Estimates for ideal, clean interfaces

We ran ML-predicted r²SCAN+rVV10 on orthorhombic Ca3SiO (001) with a body-centered cubic tungsten (110) overlayer (remark: this method failed a lab check: work of separation) and found that its separation work is 1.34 J/m². When rutile-type ruthenium dioxide (110) with a rhombohedral HgIn (10-14) overlayer is calculated with ML-predicted r²SCAN+rVV10, the separation work is 1.58 J/m². We ran ML-predicted r²SCAN+rVV10 on Im-3m Nb(111) on Cmcm AgCuS(001) (remark: this method failed a lab check: work of separation) and found that its separation work is 3.56 J/m². We ran ML-predicted r²SCAN+rVV10 on cubic indium phosphide (100) with a β-Co (110) overlayer (remark: this method failed a lab check: work of separation) and found that its separation work is 2.69 J/m². When CaFe2O4-type strontium yttrium oxide (001) with a tetragonal niobium phosphide (001) overlayer is calculated with ML-predicted r²SCAN+rVV10 (remark: this method failed a lab check: work of separation), the separation work is 2.32 J/m². We ran ML-predicted r²SCAN+rVV10 on NaCl-type PaAs (100) with a tetragonal tungsten monoboride (001) overlayer and found that its separation work is 2.56 J/m². We ran ML-predicted r²SCAN+rVV10 on Ag(001) on Si-ended CoSi(111) (FeSi structure) (remark: this method has passed no lab check, and failed one on pairs that react) and found that its ideal work of separation (W_sep) is 2.38 J/m². When MoSi2-type OsAl2 (001) with a C11b TaNi2 (110) overlayer is calculated with ML-predicted r²SCAN+rVV10 (remark: this method failed a lab check: work of separation), the separation work is 3.82 J/m².